# Values estimated by a neural network for possibly hypothetical materials (not simulated directly)

compound	symmetry	case	theory	remark	formation energy with Fermi level in mid gap [eV]
MgAl2O4 (magnesium aluminate)	Fd-3m	hydrogen at an interstitial site, at the chemical potential limit most favorable to the defect	ML-r2SCAN with HSE06 band edges	further charges may be stable	2.14